According to ML-HSE06, orthorhombic Zr10HfBa2As4P3 (space group #25) has an estimated band gap of 0.00 eV.
At the ML-HSE06 level, orthorhombic TiO7As2 (space group #36) shows an estimated band gap of 4.59 eV.
At the ML-HSE06 level, Zn2GeO3 (space group Fm-3c) shows an estimated band gap of 3.10 eV.
At the ML-HSE06 level, monoclinic PbZrS3 (space group #11) shows an estimated band gap of 1.43 eV.
According to ML-HSE06, Pb2Te3 (space group P2) has an estimated band gap of 0.72 eV.
According to ML-HSE06, triclinic CaBaAs2O7 (space group #2) has an estimated band gap of 5.71 eV.
At the ML-HSE06 level, KCaTbCrO6 (space group P21/m) (remark: 4f levels left out) shows an estimated band gap of 2.93 eV.
At the ML-HSE06 level, tetragonal Na2KAsS4 (space group #121) shows an estimated band gap of 3.09 eV.
At the ML-HSE06 level, rhombohedral InTl7Te12 (space group #148) shows an estimated band gap of 0.33 eV.
At the ML-DD-r2SCANH with spin-orbit coupling level, monoclinic SrAl2O4 (strontium aluminate) (space group #11) shows an estimated band gap of 8.29 eV.
According to ML-HSE06, Ca2ScInS5 (space group Cmc21) has an estimated band gap of 2.87 eV.
At the ML model of an optimally tuned hybrid level, HfSnGeO6 (space group Pna21) shows an estimated band gap of 5.37 eV.
At the ML-HSE06 level, tetragonal V5Sr3O12 (space group #142) shows an estimated band gap of 1.72 eV.
At the ML-HSE06 level, monoclinic NbTeI3 (space group #13) shows an estimated band gap of 1.13 eV.
At the ML-HSE06 level, beta-mercuric chromate shows an estimated band gap of 2.85 eV.
According to ML-HSE06, K2GeO3 (space group C2/c) has an estimated band gap of 4.99 eV.